- PbZn2O4 (Fd-3m): ML-HSE estimated bandgap energy 1.19 eV
- SiO2(10-10) (P3221) deposited on InSb(110) (F-43m): ML-r2SCAN+rVV10 with HSE06 band edges VBM of the film relative to the substrate -4.02 eV